Estimates, from a fitted model

# ML-estimated band gap [electron volts]; ML-estimated bulk modulus K [GPa]; ML-estimated melting temperature T_m [K]; ML-estimated nanoindentation hardness [HV]; ML-estimated enthalpy of formation [eV/atom]
Bi₂Te₀.₀₄Se₂.₉₆: 0.36, 40.4, 980, 120, -0.28
Al₀.₁₁Ga₁.₈₉O₃: 5.06, 186, 1900, 1400, -2.32
NaZn₂O₂: 2.91, 81, 1400, 370, -1.60
Mg₀.₈₂Cd₀.₁₈Se: 3.33, 51, 1500, 140, -1.34
RbMn2P1.88Au0.12: 0.91, 34.1, 1400, 320, -0.61
BaZnSeO: 3.33, 58, 1500, 300, -2.03
Rb₃LaSnBr₈: 3.22, 14.6, 810, 65, -1.81
La3GaCuS7: 2.46, 64, 1600, 450, -1.86
Gd₀.₈₈Er₀.₁₂VO₄: 3.71, 125, 2000, 628, -3.16
Cd₀.₉₂Mn₀.₀₈Te: 1.71, 40.6, 1200, 80, -0.50
RbAlZn₂Cl₂O₃: 6.04, 32.3, 1200, 300, -2.25
Zn₀.₂₅Mg₂.₇₅P₂ [P4₂/nmc, #137]: 1.89, 61, 1700, 430, -0.79
Cd₀.₉₈Ag₀.₀₂Te: 1.48, 40.4, 1300, 68, -0.49
Li2Si5Ni6O17: 4.52, 141, 1700, 1000, -2.33
Na2Ge(OsS3)2: 1.30, 44.1, 1100, 320, -0.65
Li₂GeRh₄S₉: 1.07, 82, 1300, 470, -0.73